Estimates, from a fitted model

Columns: ML-estimated lattice parameter [Angstrom]; ML-estimated Debye temperature Θ_D [kelvin]; ML-estimated total thermal conductivity [W/(m K)]; ML-estimated melting point T_m [K]; ML-estimated maximum zone-centre phonon frequency [cm^-1]
Ce(SiLa)2 (P4/nmm) 6.48 237 1.4 1700 280
Fe2Ni3Si (Fd-3m) 7.10 430 27 1500 349
GdFe3.91Ru0.05Al8 (I4/mmm) 8.91 495 14 1600 408
Pr2Si3.5Al0.5O3.5N2.5 (P-42_1m) 8.95 497 3.9 1900 1011
GdAuNi (P-62m) 5.997 208 15 1400 195
ZrFe4Si3 (P6_3/mcm) 6.096 556 7.1 1800 436
HoCu4Ru (F-43m) 6.56 298 19 1300 287
DyAgZnSb2 (P-3m1) 4.505 222 1.5 1200 186
In6Ge2PdO9 (Fm-3m) 10.57 338 2.2 1600 739
AsNi4 (Pm-3m) 4.725 339 14 1300 300
Pr2AlCoO6 (R-3) 5.841 524 4.0 2200 725
BaDy3GaS7 (P6_3) 9.50 278 1.0 1700 392
RbNi2As2 (I4/mmm) 4.030 202 13 1200 285
La0.8Ce0.2Zn2 (P6/mmm) 6.47 220 10 1200 182
Ca3Mg0.66Ni1.34O6 (R-3c) 8.14 488 2.5 1700 663
LaCo0.64Fe0.36O3 (R-3c) 5.530 409 3.6 1900 677